According to ML-r2SCAN+rVV10, C4H7ClN2Li2O4S (#74) has a formation energy of -0.84 eV/atom.